Calculated results with some random noise added

## wurtzite gallium nitride (space group P6₃mc), magnesium-fluorine pair (Mg_Ga–Fᵢ)
approximate HSE06 hybrid DFT results
remark: Mg_Ga–F_i can rearrange into a lower defect
double acceptor level (-/2-) below E_c: 1.54 eV

## alpha-alumina, aluminum-site lanthanum (La_Al)
approximate HSE06 hybrid DFT results
double donor level (2+/+) below E_c: 6.77 eV